Predictions of a model fitted to DFT for known or invented materials (not calculations)

With ML-HSE06 with spin–orbit coupling, we obtain for InAs0.8125Sb0.1875/In0.5625Ga0.4375As0.75Sb0.25 on InAs(001) (remark: this method failed a lab check) a valence band step from In0.5625Ga0.4375As0.75Sb0.25 to InAs0.8125Sb0.1875 of -0.04 eV.
Calculations on Ge25.3Ga5.1Si3.8O65.8 glass with ML-r2SCAN+rVV10 (remark: a learned potential made the glass) yield a formation energy E_f of -1.87 eV atom⁻¹.
Calculations on amorphous Ge21Si18Te61 with ML-hybrid DFT (HSE06) (remark: a learned potential made the glass) yield a predicted band gap excluding tail states of 1.46 eV.
With ML-DFT (r2SCAN), we obtain for intermetallic YMg4Ga2 (Cmmm, orthorhombic) an E_form of -0.29 eV atom⁻¹.
With an ML model of a dielectric-dependent hybrid with spin–orbit coupling, we obtain for BaTiO3/YGa0.25Lu0.75O3 on KTa0.5Nb0.5O3(001) (remark: this method failed a lab check) a valence band step from YGa0.25Lu0.75O3 to BaTiO3 of -0.10 eV.
Calculations on W16.2Zr11.7O72.1 glass with ML-r2SCAN with HSE06's shift (remark: a learned potential made the glass; this method failed a lab check) yield a predicted Tauc gap of 4.18 eV.
Calculations on SeOF (Ima2, orthorhombic) with ML-DFT (r2SCAN) yield an average linear thermal expansion coefficient at room temperature of 26.7 ×10⁻⁶ K⁻¹.
With ML-r2SCAN+D4, we obtain for molybdenum dibromide dioxide (110) (I4/m, tetragonal) a surface formation energy of 0.11 J m-2.